# Predictions of a model fitted to DFT for known or invented materials

Compound  Space group  Case  Functional  Remark  Result
Ni2Ga3 on Si(001)  -  -  ML-r²SCAN  -  interface energy 0.96 J/m^2
Au$_{4}$CoAs  P$\bar{3}$1m, no. 162  -  ML-r²SCAN  -  shear modulus 21.6 GPa
Ni2Pb(PO4)2  C2/c  -  ML-r2SCAN+U  -  m$_{e}$* 11.2 m_e
PdAg$_{4}$Au$_{7}$  P3m1, no. 156  (0001) face  ML-r²SCAN  -  specific surface energy 0.84 J/m^2
Mg$_{2}$Cu$_{14}$Si$_{8}$BiSb$_{7}$Te$_{32}$  P$\bar{1}$, no. 2  Si-on-Cu antisite defect, in the growth that favours it most  ML-r2SCAN+rVV10 with HSE06 band edges  further charges may be stable  energy of defect formation with the Fermi level at the gap centre 1.64 eV
GaLa$_{3}$N$_{4}$  Pm, no. 6  N vacancy  ML-HSE  further charges may be stable  (0/1−) level relative to the valence band maximum 2.02 eV
Ti$_{2}$GeC  P6$_{3}$/mmc, no. 194  (0001) face  ML-RPBE  -  adsorption energy of atomic nitrogen at the GGA-RPBE level -2.39 eV
Hg(NH$_{2}$)F  P2$_{1}$2$_{1}$2$_{1}$, no. 19  -  ML-r2SCAN+rVV10  -  estimated energy band gap 2.58 eV
ScGaTe$_{2}$  R$\bar{3}$m, no. 166  -  ML-r2SCAN+rVV10  -  free-carrier plasma frequency 0.70 eV
I4/mmm NbPd3(001) on Ia-3 La2O3(110)  -  -  ML-r2SCAN+rVV10  this method failed a lab check  ideal work of separation (W$_{sep}$) 1.85 J/m^2
MgInIO$_{6}$  P321, no. 150  -  ML-r²SCAN  -  m$_{e}$* 0.37 m_e
ScPd$_{3}$ contact to Cd$_{2}$SeTe(110)  -  -  ML-r2SCAN with HSE06 band edges  this method failed a lab check  electron barrier height -0.22 eV
CeGd$_{7}$O$_{8}$F$_{8}$  Pm, no. 6  pair of F_O and O_F antisite defects, charge: 0  ML-r²SCAN  -  formation energy of a close antisite pair 0.00 eV
tetragonal Tb2O2Te(101)/hexagonal BaNiO3(11-20) interface  -  -  ML-r2SCAN+rVV10  this method failed a lab check  ideal work of separation (W$_{sep}$) 1.28 J/m^2
Nb$_{3}$Ir contact to AlGaN$_{2}$(10$\bar{1}$0)  -  -  ML-r²SCAN  -  interface energy 1.51 J/m^2
CdSi$_{2}$Ag$_{4}$Hg$_{2}$S$_{9}$  Pmmn, no. 59  -  ML-r²SCAN  -  B$_{0}$ 53 GPa
K$_{2}$Sc$_{2}$BiBr$_{3}$  I4/mmm, no. 139  -  ML-GGA-PBEsol  -  shear modulus 12.9 GPa
Zr$_{3}$Si$_{2}$ contact to AlN(0001)  -  -  ML-r²SCAN  -  interface energy 2.12 J/m^2
PbSm2ZrO7  Pmm2  -  ML-r2SCAN and r2SCAN+rVV10  -  ε$_{inf}$ 4.76
a-Zn-Ba-O-N (cation ratio Zn:Ba = 90:10, N/(N+O) = 0.37)  -  -  ML-r²SCAN  a learned potential made the glass  static dielectric constant ε$_{0}$ 14.3
silica  P$\bar{1}$, no. 2  (010) face, from the bulk band edges  ML-r²SCAN  -  ionization energy 9.69 eV
Ta$_{8}$AgAu$_{3}$  P4/mmm, no. 123  -  ML-r²SCAN  -  free-carrier plasma frequency 4.28 eV
a-Pb$_{0.68}$Si$_{0.16}$Mg$_{0.09}$Al$_{0.07}$O$_{x}$  -  -  ML-r2SCAN+rVV10  a learned potential made the glass  formation energy per atom (E$_{form}$) -1.89 eV per atom
BiNiO$_{2}$  P6$_{3}$/mmc, no. 194  (21$\bar{3}$0) face  ML-r2SCAN+rVV10  -  specific surface energy 0.86 J/m^2